# Learned estimates of DFT results (not calculations)

K5ReCO8 (space group I4cm, no. 108); ML-r²SCAN shifted to the HSE06 gap; ideal solar cell efficiency η (thickness L = 0.5 μm, direct absorption) 0.2 %
AgAlI4 (space group I-4, no. 82); ML-r²SCAN+rVV10 shifted to the HSE06 gap; ideal solar cell efficiency η (thickness L = 0.5 μm, direct absorption) 0.2 %